Machine-learning estimates for real and hypothetical materials (not calculations)

ML-r2SCAN run on amorphous Al65Mg22Se13 oxide (remark: a learned potential made the glass) finished: formation energy = -2.9 eV atom⁻¹
ML-r2SCAN run on Zr8TaC11 (space group C2), (110) face finished: E_surf = 2.2 J m-2
ML-r2SCAN run on film of crystalline SeN on amorphous hafnium oxide, with 4.5 interfacial O atoms per nm² (remark: a learned potential made the glass) finished: work of adhesion W_ad for rigid separation = 2.7 J m-2
ML-r2SCAN+rVV10 with HSE06 band edges run on Ia-3 yttrium oxide (110)/Fd-3m germanium(110) stack finished: band offset VBM(Y2O3) − VBM(Ge) = -3.9 eV
ML-r2SCAN run on Cs2PoF6 (space group P-3m1), (0001) surface finished: E_surf = 0.1 J m-2
ML-r2SCAN run on HfVO4F (space group P21) finished: valence-band hole effective mass = 4 m0
ML-r2SCAN+U run on V(BF4)F (space group C2/c), (20-1) face finished: ionisation energy = 5.6 eV
ML-r2SCAN+rVV10 run on Ta2Cr2FeRuS9 (space group P-3m1) finished: predicted band gap = 0.0 eV
an ML model of a learned potential run on a-Si0.66Sc0.18Y0.16O1.83 finished: specific mass = 2.9 g/cm³
ML-r2SCAN+rVV10 run on I4/mcm Ta2Ni(110) covered by P-3m1 dititanium oxide (0001) (remark: this method failed a lab check) finished: work of separation = 5.0 J m-2
ML-r2SCAN run on TaFe9IrPd21 (space group P63mc), (10-12) face finished: E_surf = 1.8 J m-2
ML-r2SCAN run on ruthenium (space group Im-3m), isolated Rh impurity finished: E_sol relative to the pure solute element = 0.0 eV